# Approximate values from a learned model for materials that may not exist (not simulated directly)

Formula	Functional	Remark	CBM of the second layer relative to the first layer [eV]
interface of ZnS₀.₃₇₅Te₀.₆₂₅ with InP on a (001) Hg₀.₆₂₅Mg₀.₃₇₅S substrate	ML-HSE06+SOC	this method failed a lab check	-0.64
interface of Ge with In₀.₆₈₇₅Al₀.₁₂₅Ga₀.₁₈₇₅As on a (110) GaAs substrate	ML-HSE06+SOC	this method failed a lab check	-0.24